Neural-network predictions (not first-principles results).

Calculations on the Ca-Ni-Ag compound Ca<sub>4</sub>NiAg<sub>3</sub> (P4/mmm) with ML-r2SCAN yield an interband ε<sub>2</sub> at 1 eV of 14.3. With ML-r2SCAN, we obtain for the Pu-Cd-Hg-Bi compound Pu<sub>7</sub>CdHg<sub>7</sub>Bi<sub>16</sub> (P4/mmm) an interband ε<sub>2</sub> at 1 eV of 42.5. With ML-r2SCAN, we obtain for Sc<sub>2</sub>Ti<sub>3</sub>Cd<sub>2</sub>InO<sub>12</sub> (Cm) an interband ε<sub>2</sub> at 1 eV of 0.70. Calculations on the La-Pd-Zn-Ga compound La<sub>4</sub>PdZn<sub>2</sub>Ga (R-3m) with ML-r2SCAN yield an interband ε<sub>2</sub> at 1 eV of 35.2. Calculations on Zr<sub>2</sub>TaO<sub>6</sub> (zirconium tantalum oxide) (C2/m) with ML-r2SCAN+rVV10 yield an interband ε<sub>2</sub> at 1 eV of 1.71. With ML-r2SCAN, we obtain for the Ba-Ga-Al compound BaGaAl<sub>3</sub> (I4mm) an interband ε<sub>2</sub> at 1 eV of 24.5. With ML-r2SCAN, we obtain for Sr2Rh4AgSn3 (P-4m2) an interband ε<sub>2</sub> at 1 eV of 35.5. With ML-r2SCAN, we obtain for the Er-Ti-Co compound Er<sub>2</sub>Ti<sub>3</sub>Co (C2/c) an interband ε<sub>2</sub> at 1 eV of 36.1. Calculations on MgSn12 (I4/mmm) with ML-r2SCAN yield an interband ε<sub>2</sub> at 1 eV of 70. Calculations on Sc8Ir2Rh (C2/m) with ML-r2SCAN yield an interband ε<sub>2</sub> at 1 eV of 26.2. With ML-r2SCAN, we obtain for GaIn4Sn5 (P4/mmm) an interband ε<sub>2</sub> at 1 eV of 42.0. With ML-r2SCAN, we obtain for the Mg-Zr-Cu compound MgZrCu<sub>4</sub> (F-43m) an interband ε<sub>2</sub> at 1 eV of 57. With ML-r2SCAN, we obtain for the Mo-Ru compound MoRu<sub>2</sub> (Fd-3m) an interband ε<sub>2</sub> at 1 eV of 78. With ML-r2SCAN, we obtain for LaRuPdGe<sub>2</sub> (lanthanum ruthenium palladium germanide) (I-4m2) an interband ε<sub>2</sub> at 1 eV of 27.3. Calculations on TcNi<sub>12</sub>Ge<sub>3</sub> (technetium nickel germanide) (P4/mmm) with ML-r2SCAN yield an interband ε<sub>2</sub> at 1 eV of 65. Calculations on Zr<sub>3</sub>NbN<sub>4</sub> (zirconium niobium nitride) (Cmmm) with ML-r2SCAN yield an interband ε<sub>2</sub> at 1 eV of 23.1. With ML-r2SCAN, we obtain for Ta<sub>2</sub>Ag<sub>2</sub>Al<sub>2</sub>C (tantalum silver aluminum carbide) (P3) an interband ε<sub>2</sub> at 1 eV of 39.0. Calculations on the Ga-Pd-Sn compound GaPd<sub>12</sub>Sn<sub>3</sub> (P4/mmm) with ML-r2SCAN yield an interband ε<sub>2</sub> at 1 eV of 39.2. Calculations on GaHf<sub>8</sub>N<sub>4</sub> (gallium hafnium nitride) (I4/m) with ML-r2SCAN yield an interband ε<sub>2</sub> at 1 eV of 32.3. Calculations on the V-Pt-Sn compound V<sub>6</sub>PtSn (Pm-3) with ML-r2SCAN yield an interband ε<sub>2</sub> at 1 eV of 47.5. Calculations on CaInSiAsIr (Cm) with ML-r2SCAN yield an interband ε<sub>2</sub> at 1 eV of 22.6. With ML-r2SCAN, we obtain for Sr<sub>2</sub>Pd<sub>4</sub>AgSb<sub>3</sub> (strontium palladium silver antimonide) (P-4m2) an interband ε<sub>2</sub> at 1 eV of 19.5. With ML-r2SCAN, we obtain for the Y-Pt-Ga compound YPt<sub>4</sub>Ga<sub>3</sub> (R3) an interband ε<sub>2</sub> at 1 eV of 37.7. Calculations on the La-Hf-Rh compound La<sub>3</sub>HfRh<sub>3</sub> (Fmmm) with ML-r2SCAN yield an interband ε<sub>2</sub> at 1 eV of 33.6. With ML-r2SCAN, we obtain for the La-Sc-Pd compound LaSc<sub>3</sub>Pd<sub>28</sub> (C2/m) an interband ε<sub>2</sub> at 1 eV of 40.2. With ML-r2SCAN, we obtain for Y8Co3CuAg3Pd (P4mm) an interband ε<sub>2</sub> at 1 eV of 23.4. Calculations on CuV<sub>3</sub>Se<sub>6</sub> (copper vanadium selenide) (P6<sub>3</sub>/mcm) with ML-r2SCAN yield an interband ε<sub>2</sub> at 1 eV of 11.4. Calculations on Ta2Ir2Au (P4/mbm) with ML-r2SCAN yield an interband ε<sub>2</sub> at 1 eV of 31.4. Calculations on the La-Al-Zn-Ag compound LaAlZnAg<sub>2</sub> (Pbca) with ML-r2SCAN yield an interband ε<sub>2</sub> at 1 eV of 35.1. Calculations on Zr20VCr16W3 (P4212) with ML-r2SCAN yield an interband ε<sub>2</sub> at 1 eV of 42.3. With ML-r2SCAN, we obtain for Ba<sub>10</sub>Sr<sub>8</sub>Li<sub>2</sub>Ca<sub>6</sub>Mg<sub>3</sub> (P312) an interband ε<sub>2</sub> at 1 eV of 27.1. With ML-r2SCAN, we obtain for U3NiPt2In3 (P-62m) an interband ε<sub>2</sub> at 1 eV of 38.8.